Surrogate-model predictions

## Hf0.5Zr0.5O2 in hafnia's polar orthorhombic form, with Hf and Zr in alternate (001) planes, nearest-neighbor pair of a Si atom occupying a Zr site and La substituting for Zr
surrogate HSE06 results
complex binding energy for total charge 0: 0.66 eV

## polar orthorhombic HfO2, In on Hf's site next to interstitial Ni
surrogate HSE06 results
binding energy (positive if they attract) (In_Hf(-1) + Ni_i(0) → In_Hf–Ni_i(-1)): 0.32 eV

## 4H-SiC, N-on-Si substitution and Mg substituting for Si side by side
ML-HSE06 results
binding energy of the pair in charge state +1: 1.01 eV

## quartz (SiO2) (P3221), P at a site normally held by O adjacent to one Na atom in an interstitial position
surrogate HSE06 results
defect-pair binding energy for P_O(0) + Na_i(+1) → P_O–Na_i(+1): 0.26 eV

## wurtzite GaN (P63mc), substitutional Zr on the Ga site with an interstitial Fe atom as its nearest neighbour
ML-estimated HSE06 results
pair binding energy (Zr_Ga(+1) + Fe_i(0) → Zr_Ga–Fe_i(+1)): 0.3 eV

## alpha-Al2O3 (R-3c), Be substituting for Al paired with a S_O substitution
ML-estimated HSE06 results
fixed-charge binding energy for Be_Al(+1) + S_O(+4) → Be_Al–S_O(+5): 3.13 eV